At the ML model of the study of a defect (r²SCAN, against HSE06's band edges) level, Cr on Cu's site in Cu2ZnGeTeS3 in Cm (remark: further charges may be stable) shows an E$_{form}$ (mid-gap Fermi level, growth conditions favoring the defect) of 1.5 eV.